# Neural-network predictions (not simulated directly)

ML-r2SCAN run on amorphous SiO2/HfO2 with a mixed-oxide dipole layer (50% Ca, 50% Ge) (remark: a learned potential made the glass; this method failed a lab check; the HfO2 is largely crystalline) finished: threshold shift = -0.467 V
ML-r2SCAN+rVV10 with HSE06 band edges run on Na2Si12Ni3Se31 (P2/c), Ni vacancy (remark: further charges may be stable) finished: transition level above valence band (0/-1) = 0.72 eV
ML-r2SCAN+rVV10 run on amorphous Zr49Pb32Al19 oxide (remark: a learned potential made the glass) finished: Young's modulus = 75 GPa
ML-r2SCAN run on PdRhMgZr (P3121) finished: bulk modulus = 139 GPa
ML-HSE06+SOC run on AlAs/InxAl1−xAs (x = 0.5625), strained to In0.962Ga0.038P (110) (remark: this method failed a lab check) finished: electron barrier from the first layer into the second = -0.27 eV
ML-r2SCAN run on Ga4Ti2Ca (I4/mmm) finished: bulk modulus = 88 GPa
ML-r2SCAN with HSE06 band edges run on ZrOs deposited on Ge(111) (remark: this method failed a lab check) finished: electron barrier = 0.41 eV
ML-r2SCAN run on Gd2AsO6 (C2/c) finished: bulk modulus = 120 GPa
ML-r2SCAN+U run on Pb3V4O4F8 (P21/c), one lead and one vanadium atom with their lattice sites swapped, charge: 0 finished: energy to exchange two nearby atoms = 2.14 eV
ML-r2SCAN+rVV10 run on Ta-terminated aluminium diboride-structured TaB2(0001) covered by CuAu(101) (remark: this method failed a lab check) finished: work of separation = 4.14 J/m²
ML-r2SCAN run on Rh3Pd2Mn (Immm) finished: bulk modulus = 206 GPa
ML-RPBE run on CuYAsTe(102) surface (P4/nmm) finished: adsorption energy of CO by RPBE = -0.46 eV
ML-r2SCAN and r2SCAN+rVV10 run on Zn15SrS16 (P21) finished: electronic permittivity = 5.35
ML-r2SCAN+rVV10 with HSE06 band edges run on wurtzite-structured BeO(10−10) covered by Ta(110) finished: electron barrier = 4.89 eV
ML-r2SCAN+rVV10 run on AlBiBa2Se5 (Cmc21), temp. 300 K finished: isotopically pure lattice thermal conductivity = 1.21 W/(m K)
ML-r2SCAN+rVV10 with HSE06 band edges run on BaSnO3(100) on BaSe3(101), coincidence cell 2 finished: valence offset (film less substrate) = -1.73 eV
ML-r2SCAN run on Ca2Hf2Ti2MnGe3Ir16 (P4/mmm) finished: shear modulus = 117 GPa
ML-r2SCAN+rVV10 with HSE06 band edges run on film of TmAu(111) on ZnGa2O4(100) (remark: this method failed a lab check; 4f levels left out) finished: electron barrier = 0.36 eV
ML-r2SCAN run on Hf4B2N (C2/m) finished: predicted band gap = 0.00 eV
ML-r2SCAN run on Mn4PrAs12 (P6/mmm) finished: plasma frequency = 2.34 eV
ML-r2SCAN+rVV10 run on LaMnSe3 (Pnma), (121) surface finished: work function = 5.07 eV
ML-r2SCAN with HSE06 band edges run on MgCu2 on AlGaN2(0001) (remark: this method failed a lab check) finished: electron barrier = 2.07 eV
ML-r2SCAN+rVV10 run on SnCa3Ba6Te3O20 (P1) (remark: without LO-TO splitting) finished: highest zone-center phonon frequency = 764 cm⁻¹
ML-HSE06 run on Al5NaS8 (P4332) finished: predicted band gap = 3.10 eV